Machine-learning estimates, not calculations

surrogate r2SCAN+rVV10 gives Cu$_{15}$Si$_{4}$(100) [I$\bar{4}$3d] deposited on OsSb$_{2}$(101) [Pnnm] (remark: this method failed a lab check: work of separation) a work of separation of 2.3 J/m². surrogate r2SCAN+rVV10 predicts that V-terminated VB$_{2}$(0001) covered by Hf(0001) (remark: this method has passed no lab check, and failed one on pairs that react) has a work of separation of 4.72 J/m². surrogate r2SCAN+rVV10 predicts that MgV$_{2}$O$_{6}$(001) [C2/m] deposited on SrZn$_{2}$P$_{2}$(10$\bar{1}$1) [P$\bar{3}$m1] has a work of separation of 0.62 J/m². surrogate r2SCAN+rVV10 predicts that TiO(001) [C2/m] deposited on As(0001) [R$\bar{3}$m] has a work of separation of 1.63 J/m². surrogate r2SCAN+rVV10 gives I-42d CuInTe2(110) on C2/c SrAl4O7(001) a work of separation of 1.07 J/m². surrogate r2SCAN+rVV10 gives Pd$_{4}$S(001) [P$\bar{4}$2$_{1}$c] deposited on TbAs(100) [Fm$\bar{3}$m] a work of separation of 2.45 J/m². surrogate r2SCAN+rVV10 predicts that IrGe(001) [Pnma] deposited on Cr$_{5}$B$_{3}$(101) [I4/mcm] has a work of separation of 4.31 J/m². surrogate r2SCAN+rVV10 predicts that ZnTe(100) [F$\bar{4}$3m] deposited on BaHfN$_{2}$(001) [P4/nmm] has a work of separation of 1.2 J/m². surrogate r2SCAN+rVV10 gives TmIn$_{3}$(110) [Pm$\bar{3}$m] deposited on BeF$_{2}$(01$\bar{1}$1) [P3$_{1}$21] (remark: this method failed a lab check: work of separation) a work of separation of 1.04 J/m². surrogate r2SCAN+rVV10 gives TbHg(110) [Pm$\bar{3}$m] deposited on Ag$_{3}$Sn(100) [Pmmn] a work of separation of 1.9 J/m². surrogate r2SCAN+rVV10 gives CdS(110) [F$\bar{4}$3m] deposited on TlBiS$_{2}$(10$\bar{1}$4) [R$\bar{3}$m] a work of separation of 0.71 J/m². surrogate r2SCAN+rVV10 gives NbRh$_{3}$(111) [Pm$\bar{3}$m] deposited on MoSi$_{2}$(110) [I4/mmm] a work of separation of 4.91 J/m². surrogate r2SCAN+rVV10 predicts that Pbam Bi2Al4O9(010) on Pnma YScO3(001) has a work of separation of 0.75 J/m². surrogate r2SCAN+rVV10 gives La(111) [Fm$\bar{3}$m] deposited on AgGaS$_{2}$(101) [I$\bar{4}$2d] (remark: this method failed a lab check: work of separation) a work of separation of 2.26 J/m². surrogate r2SCAN+rVV10 gives TeO$_{2}$(100) [P4$_{1}$2$_{1}$2] deposited on K$_{2}$PtS$_{2}$(001) [Immm] a work of separation of 0.51 J/m². surrogate r2SCAN+rVV10 predicts that ScAl$_{3}$(111) [Pm$\bar{3}$m] deposited on Ba$_{2}$TiSi$_{2}$O$_{8}$(100) [P4bm] (remark: this method failed a lab check: work of separation) has a work of separation of 0.95 J/m². surrogate r2SCAN+rVV10 predicts that Re(10$\bar{1}$0) [P6$_{3}$/mmc] deposited on LaOCl(001) [P4/nmm] (remark: this method failed a lab check: work of separation) has a work of separation of 0.55 J/m². surrogate r2SCAN+rVV10 predicts that LaPt$_{2}$(110) [Fd$\bar{3}$m] deposited on SrTiO$_{3}$(110) [Pm$\bar{3}$m] (remark: this method failed a lab check: work of separation) has a work of separation of 1.63 J/m². surrogate r2SCAN+rVV10 predicts that In(101) [I4/mmm] deposited on Pm(0001) [P6$_{3}$/mmc] has a work of separation of 2.11 J/m². surrogate r2SCAN+rVV10 gives ZrH$_{2}$(101) [I4/mmm] deposited on Mo$_{2}$N(001) [I4$_{1}$/amd] a work of separation of 3.04 J/m². surrogate r2SCAN+rVV10 gives Na(111) [Im$\bar{3}$m] deposited on MgAl$_{2}$O$_{4}$(111) [Fd$\bar{3}$m] (remark: this method failed a lab check: work of separation) a work of separation of 2.06 J/m². surrogate r2SCAN+rVV10 gives LaScO$_{3}$(010) covered by NiAl(110) (remark: this method failed a lab check: a work of adhesion's change between two substrates) a work of separation of 1.5 J/m². surrogate r2SCAN+rVV10 gives R32 Ni3Se2(10-11) on P6/mmm ThNi2(0001) a work of separation of 2.2 J/m². surrogate r2SCAN+rVV10 gives Fm-3m Ir(100) on Pm-3m PrHg(111) a work of separation of 4.06 J/m².